Estimated by a model fitted to DFT

Calculations on one Al atom in place of a host C atom paired with O on the C sublattice at nearest-neighbour distance in 4H-SiC with ML-HSE06 yield an energy gain upon Al_C(-1) + O_C(+1) → Al_C–O_C(0) of 1.26 eV.
Calculations on the first-neighbour pair formed by N on the O sublattice and an interstitial Cr atom in HfO2 [Pca21] with surrogate HSE06 yield a charge-conserving binding energy for N_O(-1) + Cr_i(+1) → N_O–Cr_i(0) of 0.64 eV.